Machine-learning estimates, not calculations

We ran ML-r2SCAN+rVV10 on LiC(101) with an Ar(111) overlayer and found that its work of separation (WoS) is 0.1 J/m². When P-62m Pd2Si(10-10) on Pm-3m HoTl(110) is calculated with ML-r2SCAN+rVV10, the work of separation (WoS) is 2.7 J/m². When Fm-3m LaTe(100) on P4/nmm LaSF(001) is calculated with ML-r2SCAN+rVV10 (remark: this method failed a lab check: work of separation), the work of separation (WoS) is 0.7 J/m². We ran ML-r2SCAN+rVV10 on ZrS2(0001) with a HoTe(100) overlayer (remark: this method failed a lab check: work of separation) and found that its work of separation (WoS) is 0.8 J/m². We ran ML-r2SCAN+rVV10 on TeO2(110) with a MnTe(10-12) overlayer and found that its work of separation (WoS) is 0.8 J/m². We ran ML-r2SCAN+rVV10 on a film of Cu3Au(111) on TiAl-terminated antiperovskite-type Ti3AlC(111) (remark: this method has passed no lab check, and failed one on pairs that react) and found that its interfacial cleavage energy is 3.6 J/m². We ran ML-r2SCAN+rVV10 on BaAgSb(10-10) with a Ti(0001) overlayer (remark: this method failed a lab check: work of separation) and found that its work of separation (WoS) is 1.5 J/m². We ran ML-r2SCAN+rVV10 on Na(110) with a Ni(111) overlayer and found that its work of separation (WoS) is 1.5 J/m². We ran ML-r2SCAN+rVV10 on a film of Pd(001) on anti-rutile-type Ti2N(110) (remark: this method has passed no lab check, and failed one on pairs that react) and found that its interfacial cleavage energy is 4.5 J/m². We ran ML-r2SCAN+rVV10 on NdGaO3(001) with a FePt(100) overlayer (remark: this method failed a lab check: work of separation) and found that its work of separation (WoS) is 2 J/m². We ran ML-r2SCAN+rVV10 on Fm-3m HfN(100) on Im-3m K(100) and found that its work of separation (WoS) is 0.4 J/m². When CaSe(100) with a PrCd(100) overlayer is calculated with ML-r2SCAN+rVV10 (remark: this method failed a lab check: work of separation), the work of separation (WoS) is 0.8 J/m².